Estimated by a model fitted to DFT

According to estimated r²SCAN+rVV10, body-centered tetragonal Pa(101) on trigonal ZrTe<sub>2</sub>(0001) has a work of separation W<sub>sep</sub> of 1.61 J m-2.
At the estimated r²SCAN+rVV10 level, Pnma Pt2Ge3(001) on I4/mmm Bi2O2Se(112) (remark: this method failed a lab check: work of separation) shows a work of separation W<sub>sep</sub> of 1.18 J m-2.
At the estimated r²SCAN+rVV10 level, rhombohedral Bi(0001) on tetragonal MgH<sub>2</sub>(101) (remark: this method failed a lab check: work of separation) shows a work of separation W<sub>sep</sub> of 0.26 J m-2.
At the estimated r²SCAN+rVV10 level, Fd-3m ZnRh2O4(100) on Fm-3m SrSe(100) shows a work of separation W<sub>sep</sub> of 1.56 J m-2.
At the estimated r²SCAN+rVV10 level, the LaB<sub>6</sub>(111) (calcium hexaboride type)/Os(0001) interface (remark: this method has passed no lab check, and failed one on pairs that react) shows a work of separation W<sub>sep</sub> of 3.18 J m-2.
According to estimated r²SCAN+rVV10, orthorhombic NiGe(001) on trigonal CaSb<sub>2</sub>O<sub>6</sub>(10-11) (remark: this method failed a lab check: work of separation) has a work of separation W<sub>sep</sub> of 1.4 J m-2.
At the estimated r²SCAN+rVV10 level, hexagonal NbAu<sub>2</sub>(10-10) on cubic ScPd<sub>3</sub>(100) shows a work of separation W<sub>sep</sub> of 4.62 J m-2.
According to estimated r²SCAN+rVV10, P-3m1 SiTe2(0001) on I4/mmm HfH2(112) has a work of separation W<sub>sep</sub> of 1.85 J m-2.
According to estimated r²SCAN+rVV10, CsCl-type HoMg(110) on TiO<sub>2</sub>(110) (P4<sub>2</sub>/mnm) (remark: this method failed a lab check: work of separation) has a work of separation W<sub>sep</sub> of 2.87 J m-2.
According to estimated r²SCAN+rVV10, cubic Pd<sub>3</sub>Sn(111) on face-centered cubic Au(111) has a work of separation W<sub>sep</sub> of 2.69 J m-2.
According to estimated r²SCAN+rVV10, C2/m Ta2Te3(20-1) on Fm-3m HfO2(110) (remark: this method failed a lab check: work of separation) has a work of separation W<sub>sep</sub> of 0.4 J m-2.
At the estimated r²SCAN+rVV10 level, rhombohedral Ga<sub>2</sub>O<sub>3</sub>(01-12) on cubic Rb<sub>3</sub>AuO(110) shows a work of separation W<sub>sep</sub> of 0.97 J m-2.
At the estimated r²SCAN+rVV10 level, Cmcm TaB(010) on I-42d ZnSnSb2(100) (remark: this method failed a lab check: work of separation) shows a work of separation W<sub>sep</sub> of 2.9 J m-2.
According to estimated r²SCAN+rVV10, B1 TbTe(100) on cubic GaP(100) (remark: this method failed a lab check: work of separation) has a work of separation W<sub>sep</sub> of 1.11 J m-2.
According to estimated r²SCAN+rVV10, hexagonal CaAgAs(0001) on cubic PbSe(111) has a work of separation W<sub>sep</sub> of 0.95 J m-2.
According to estimated r²SCAN+rVV10, cubic ScSb(100) on hexagonal NbAu<sub>2</sub>(10-11) has a work of separation W<sub>sep</sub> of 2.06 J m-2.